Estimates for ideal, clean interfaces

* I41md NbP(001) on I41/amd MoB(001): ML-predicted r2SCAN+rVV10 ideal work of separation 4.64 J m-2
* orthorhombic Pd3S(110)/hexagonal AuSn(0001) junction: ML-predicted r2SCAN+rVV10 ideal work of separation 2.43 J m-2
* tetragonal Zr5Te4(100)/cubic LaRh2(110) junction: ML-predicted r2SCAN+rVV10 ideal work of separation 1.92 J m-2
* cubic Ta3Al2C(100)/cubic Pd(100) junction: ML-predicted r2SCAN+rVV10 ideal work of separation 4.87 J m-2
* cubic Ac(100)/tetragonal LaSF(001) junction: ML-predicted r2SCAN+rVV10 (remark: this method failed a lab check: work of separation) ideal work of separation 1.28 J m-2
* cubic Pb(100)/tetragonal Gd2BiO2(001) junction: ML-predicted r2SCAN+rVV10 ideal work of separation 1.47 J m-2
* tetragonal RuO2(110)/cubic TaC(100) junction: ML-predicted r2SCAN+rVV10 ideal work of separation 2.39 J m-2
* cubic Cu3VSe4(110)/cubic PbTe(110) junction: ML-predicted r2SCAN+rVV10 ideal work of separation 0.72 J m-2
* cubic NbC(100)/monoclinic ZrTe3(001) junction: ML-predicted r2SCAN+rVV10 ideal work of separation 0.75 J m-2
* Cmcm ScGe2(010) on P63/mmc NiAs(10-11): ML-predicted r2SCAN+rVV10 ideal work of separation 2.82 J m-2
* orthorhombic FeAl3Si2(001)/orthorhombic CrB(010) junction: ML-predicted r2SCAN+rVV10 ideal work of separation 5.06 J m-2
* hexagonal Nb3Se4(10-10)/tetragonal In(110) junction: ML-predicted r2SCAN+rVV10 ideal work of separation 1.28 J m-2